Ba<sub>11</sub>Ca<sub>11</sub>Sb<sub>20</sub> in Pmm2, #25 | ML-r²SCAN (remark: without LO-TO splitting) | highest zone-center phonon: 210 cm⁻¹
Sr12Al14O33 in P1 | ML-PBE0 (remark: without LO-TO splitting) | highest zone-center phonon: 934 cm⁻¹
magnesium metavanadate in C2/m, #12 | ML-HSE06 (remark: without LO-TO splitting) | highest zone-center phonon: 996 cm⁻¹
Rb4URuBr6Cl6 in No. 225 | ML-r²SCAN+U (remark: without LO-TO splitting) | highest zone-center phonon: 316 cm⁻¹
LaMgPd<sub>6</sub> in P4/mmm, #123 | ML-r²SCAN (remark: without LO-TO splitting) | highest zone-center phonon: 229 cm⁻¹
Ag2GaBS4 in I-4 | ML-r²SCAN (remark: without LO-TO splitting) | highest zone-center phonon: 585 cm⁻¹
GeO<sub>6</sub>S<sub>2</sub> in P2<sub>1</sub>/c, #14 | ML-r²SCAN (remark: without LO-TO splitting) | highest zone-center phonon: 1050 cm⁻¹
Ba<sub>4</sub>Bi<sub>4</sub>F<sub>4</sub>Mg<sub>3</sub>O<sub>12</sub>Zn in P2<sub>1</sub>/c, #14 | ML-r²SCAN (remark: without LO-TO splitting) | highest zone-center phonon: 692 cm⁻¹
CaMn<sub>2</sub>O<sub>4</sub> in Fddd, #70 | ML-r²SCAN (remark: without LO-TO splitting) | highest zone-center phonon: 682 cm⁻¹
O<sub>15</sub>Pd<sub>3</sub>Pr<sub>4</sub>Tm<sub>2</sub> in P2<sub>1</sub>/c, #14 | ML-r²SCAN (remark: without LO-TO splitting) | highest zone-center phonon: 660 cm⁻¹
CdHgO<sub>7</sub>V<sub>2</sub> in P-1, #2 | ML-r²SCAN (remark: without LO-TO splitting) | highest zone-center phonon: 941 cm⁻¹
Ba<sub>2</sub>Bi<sub>10</sub>Fe<sub>9</sub>O<sub>33</sub>U in P4<sub>1</sub>22, #91 | ML-r²SCAN+U (remark: without LO-TO splitting) | highest zone-center phonon: 727 cm⁻¹
Fe<sub>8</sub>GaO<sub>16</sub>Zn<sub>3</sub> in Pm, #6 | ML-r²SCAN+U (remark: without LO-TO splitting) | highest zone-center phonon: 677 cm⁻¹
low-temperature 4H-strontium manganese trioxide | ML-r²SCAN+U (remark: without LO-TO splitting) | highest zone-center phonon: 779 cm⁻¹
MnO<sub>4</sub>PmSr in Pnma, #62 | ML-r²SCAN+U (remark: without LO-TO splitting) | highest zone-center phonon: 691 cm⁻¹
Sc<sub>2</sub>Se<sub>4</sub>Zn in Pnma, #62 | ML-r²SCAN (remark: without LO-TO splitting) | highest zone-center phonon: 303 cm⁻¹
HgSnF6 in R-3 | ML-r²SCAN (remark: without LO-TO splitting) | highest zone-center phonon: 581 cm⁻¹
PdY<sub>2</sub> in I4/mmm, #139 | ML-r²SCAN (remark: without LO-TO splitting) | highest zone-center phonon: 155 cm⁻¹
O<sub>4</sub>PaPb in Pbcm, #57 | ML-r²SCAN (remark: without LO-TO splitting) | highest zone-center phonon: 688 cm⁻¹
B<sub>14</sub>INO<sub>25</sub>V<sub>6</sub> in R3, #146 | ML-r²SCAN+U (remark: without LO-TO splitting) | highest zone-center phonon: 1327 cm⁻¹
SSe<sub>3</sub>Zn<sub>4</sub> in P-43m, #215 | ML-r²SCAN+rVV10 (remark: without LO-TO splitting) | highest zone-center phonon: 285 cm⁻¹
Cd<sub>2</sub>Cr<sub>3</sub>K<sub>2</sub>O<sub>12</sub> in P2<sub>1</sub>3, #198 | ML-HSE06 (remark: without LO-TO splitting) | highest zone-center phonon: 1024 cm⁻¹
BaCaFeO<sub>5</sub>Y in P4mm, #99 | ML-PBEsol+U (remark: without LO-TO splitting) | highest zone-center phonon: 671 cm⁻¹
As<sub>2</sub>Gd<sub>15</sub>O<sub>35</sub>Ta<sub>3</sub> in P2<sub>1</sub>, #4 | ML-r²SCAN (remark: without LO-TO splitting) | highest zone-center phonon: 816 cm⁻¹
SmB2C in R-3m | ML-r²SCAN (remark: without LO-TO splitting) | highest zone-center phonon: 1321 cm⁻¹
LiGd2OsO6 in P21/c | ML-r²SCAN (remark: without LO-TO splitting) | highest zone-center phonon: 717 cm⁻¹
S<sub>6</sub>SiSn<sub>4</sub> in Cc, #9 | ML-r²SCAN+rVV10 (remark: without LO-TO splitting) | highest zone-center phonon: 517 cm⁻¹
MgO<sub>4</sub>Ti<sub>2</sub> in P4/nbm, #125 | ML-r²SCAN+U (remark: without LO-TO splitting) | highest zone-center phonon: 681 cm⁻¹
AcSb5O12 in R-3m | ML-r²SCAN (remark: without LO-TO splitting) | highest zone-center phonon: 796 cm⁻¹
B<sub>2</sub>MgMnO<sub>6</sub> in R-3, #148 | ML-r²SCAN+U (remark: without LO-TO splitting) | highest zone-center phonon: 1258 cm⁻¹
Sr2CaGeTe4 in P2/m | ML-r²SCAN+rVV10 (remark: without LO-TO splitting) | highest zone-center phonon: 186 cm⁻¹
NaTaW2Si6N12 in P-62m | ML-r²SCAN (remark: without LO-TO splitting) | highest zone-center phonon: 1025 cm⁻¹